Learned estimates of DFT results (not first-principles results)

We ran ML-r²SCAN on a (40-1)-oriented Rh3P4 surface in C2/m and found that its surface energy σ is 1.09 J/m².
When ZrAlHfOx glass (Zr:Al:Hf = 46:38:16) is calculated with ML-r2SCAN with HSE06's shift (remark: a learned potential made the glass; this method failed a lab check), the predicted Eg (Tauc) is 5.34 eV.